Surrogate-model predictions

With ML-estimated HSE06, we obtain for Nb on In's site next to Nb on In's site in crystalline InGaZnO4, with Ga and Zn ordered in rows a reaction energy gain for Nb_In(+2) + Nb_In(+2) → Nb_In–Nb_In(+4) of -0.81 eV.